cubic GaSb(110)/orthorhombic YScO3(100) heterostructure / ML-r2SCAN+rVV10 with HSE06 band edges / valence band offset (GaSb relative to YScO3): 3.53 eV
SrNi(CN)4·5H2O (C2/m), (11-2)-oriented surface, from the bulk band edges / ML-hybrid DFT (HSE06) / ionisation energy: 7.35 eV
SrHfO3/KTa0.5Sb0.5O3 on BaHf0.75Ti0.25O3(001) / an ML model of a dielectric-dependent hybrid+SOC (remark: this method failed a lab check) / valence band offset (SrHfO3 relative to KTa0.5Sb0.5O3): -0.17 eV
orthorhombic ZWP, substitutional Cr on the Zr site / ML-hybrid DFT (HSE06) (remark: further charges may be stable) / (0/−1) level relative to the valence band maximum: 2.08 eV
Ra3Y(CO3)F7 (Cmcm), (010) surface, from the bulk band edges / ML-DFT (r2SCAN) / ionisation energy: 6.51 eV
In2AsP (R3m), Mg on In's site / ML-DD-RSH-CAM (remark: further charges may be stable) / (0/−1) level relative to the valence band maximum: 0.01 eV
ReY/a-HfO2 interface / ML-DFT (r2SCAN) (remark: a learned potential made the glass; this method failed a lab check) / Φm,eff: 3.29 eV
HfLaOxNy glass (Hf:La = 58:42, O:N = 80:20) / ML-r2SCAN with HSE06's shift (remark: a learned potential made the glass; this method failed a lab check) / predicted Tauc gap energy ET: 3.80 eV
Pd-Hf-Al compound Pd2HfAl (Fm-3m) / ML-DFT (r2SCAN) (remark: without LO-TO splitting) / top zone-centre optical mode: 233 1/cm
amorphous SiO2/HfO2 with an oxide layer of 75% Sn and 25% Ta / ML-DFT (r2SCAN) (remark: a learned potential made the glass; this method failed a lab check; the HfO2 is largely crystalline) / gate threshold voltage shift: -0.092 V
crystalline VWC2 on amorphous HfO2 with 2 O/nm² between them / ML-DFT (r2SCAN) (remark: a learned potential made the glass; this method failed a lab check) / Φm,eff: 5.12 eV
radium scandium zinc oxide Ra5Sc2Zn2O13 (Cmcm) / ML-DFT (r2SCAN) / B0: 95 GPa
Pd-Pt-Al compound Pd6Pt3Al2 (R-3m) / ML-DFT (r2SCAN) / predicted energy gap: 0.00 eV
copper ruthenium oxide Cu2RuO4 (P2/m) / ML-DFT (r2SCAN) / plasma energy ħω_p: 1.38 eV
YPt2/AlN(10-10) contact / ML-r2SCAN with HSE06 band edges (remark: this method failed a lab check) / ΦBn: 3.10 eV
crystalline Ni3Ir/a-HfO2 interface / ML-DFT (r2SCAN) (remark: a learned potential made the glass) / rigid work of separation: 1.59 J/m2